Estimates, from a fitted model

Each compound, then its ML-estimated polycrystalline bulk modulus [GPa]
Mg1.78Fe0.22SiO4 144
Pd2Yb2O7 202
Mn0.09Ga0.91FeO3 [Pnma, orthorhombic] 207
KCdZn2F7 68
W3Zn2Se8 59
PbRh3 192
orthorhombic perovskite GaSmO3 185
CaCr(GeO3)2 121
As2PbO7 82
Ca0.99Fe0.01SiO3 100
MgH 43.4
Ga0.4851La0.0539Nb3Te4 77
MoNiN2 [P-6m2] 258
Zn3Co2BeTe6 50.0
Tb0.95B0.05N 172
Mo2Ca5N7 [P-1, triclinic] 86
GaNbTiC 183
HCuF 45.0
BiCl 20.1
CdSr5P6 52
PtC2 183
InCO3 96
Dy2Se3O9 38.2
Li15Ge4 28.8